RbPbSbS3 (C2/m) | ML-r2SCAN+rVV10 | predicted band gap: 1.6 eV
LiZnAlS3 (Cmc2_1, No. 36) | ML-DFT-r2SCAN | predicted band gap: 3.8 eV
ordered Mo0.75W0.25S3 (P2_1, No. 4) | ML-r2SCAN+rVV10 | predicted band gap: 1.3 eV
LiAlSi2C3 (P63/mmc) | ML-DFT-r2SCAN | predicted band gap: 1.9 eV
CaCr4Al (F-43m, No. 216) | ML-DFT-r2SCAN | predicted band gap: 0.0 eV
BMo3Pd16Pt10 (P2_1/c, No. 14) | ML-DFT-r2SCAN | predicted band gap: 0.0 eV
W2IrB6 (Cmcm, No. 63) | ML-DFT-r2SCAN | predicted band gap: 0.0 eV
Ti25Zn3Co30Cu2 (Immm, No. 71) | ML-DFT-r2SCAN | predicted band gap: 0.0 eV
ordered MgZnSn0.25Ge0.75 (P2/c, No. 13) | ML-DFT-PBEsol | predicted band gap: 0.0 eV
Sc3SrO2 (Immm) | ML-DFT-r2SCAN | predicted band gap: 0.0 eV
Ga(ClO3)3 (P6_3, No. 173) | ML-r2SCAN+U | predicted band gap: 5.1 eV
Ca5Al9Pd7Au3 (C2/m, No. 12) | ML-DFT-r2SCAN | predicted band gap: 0.0 eV
Ba2LaIrSe6 (C2/m) | ML-DFT-r2SCAN | predicted band gap: 0.0 eV
ThMnAsN (C2, No. 5) | ML-DFT-r2SCAN | predicted band gap: 0.3 eV
YSc5Al3Ni2Pt2 (P63/mcm) | ML-DFT-r2SCAN | predicted band gap: 0.0 eV
Cs3V6Ga3At3O28 (C2/m, No. 12) | ML-DFT-r2SCAN | predicted band gap: 0.0 eV